Pt(100)/BaPd(111) | ML-r2SCAN+rVV10 (remark: this method failed a lab check) | interfacial work of separation: 2.98 J/m2